Estimates, from a fitted model

Columns: ML-estimated thermal conductivity λ [W/(m K)]; ML-estimated highest phonon frequency [cm^-1]
Sn<sub>0.75</sub>Al<sub>0.25</sub>O<sub>2</sub> = 26.3 821
Ba<sub>2</sub>Zn<sub>4</sub>As<sub>3</sub>P = 1.63 261
In<sub>4</sub>HgTe<sub>6</sub>S = 0.61 302
Li<sub>3</sub>Ho<sub>3</sub>Ga<sub>2</sub>S<sub>9</sub> = 1.61 404
ZnAuFeO<sub>4</sub> = 4.65 669
FeSeS<sub>3</sub> = 3.64 468
Er<sub>2</sub>Ti<sub>2</sub>S<sub>7</sub> = 0.94 388
Al<sub>2</sub>In<sub>5</sub>AsS<sub>9</sub> = 1.42 459
TiSbRh (F-43m) = 14.4 234
FCl = 1.77 644
NaCs<sub>2</sub>I<sub>3</sub> = 0.56 111
KGdTe<sub>2</sub>O<sub>8</sub> = 2.78 796
K<sub>4</sub>PbCl<sub>6</sub> = 0.69 203
Sn<sub>1.007</sub>Se<sub>0.5</sub>S<sub>1.5</sub> = 3.44 329
Rb<sub>3</sub>Bi<sub>2</sub>I<sub>6</sub>Cl<sub>3</sub> = 0.236 216
Co<sub>3</sub>NiSb<sub>4</sub> = 20.5 290
PbCrO2 = 27.4 581
Ag<sub>3</sub>Cl<sub>11</sub>Si<sub>2</sub> = 0.359 537
As<sub>8</sub>BaZn<sub>11</sub> = 1.49 233
Na<sub>4</sub>ErTlSe<sub>4</sub> = 0.89 207
K<sub>3</sub>Bi<sub>2</sub>Br<sub>9</sub> = 0.331 190
HgFe$_2$GeP$_4$ = 4.62 439
YIO = 3.53 524
Cd<sub>0.4</sub>Sr<sub>0.6</sub>F<sub>2</sub> = 2.19 372
Ba<sub>3</sub>Mn<sub>4</sub>SiN<sub>11</sub> = 2.84 1285
SrAs<sub>3</sub> (strontium triarsenide) = 1.19 262
LiCdBi = 2.51 203
K<sub>3</sub>VSe<sub>4</sub> = 0.87 374
Sc3Al5O12 = 10.8 866
Ba<sub>2</sub>NiCrO<sub>6</sub> (Fm-3m) = 2.34 757
TiCoBi = 13.6 246
Ca<sub>0.335</sub>Ba<sub>3.015</sub>Pr<sub>0.66</sub>Bi<sub>3</sub> = 0.53 162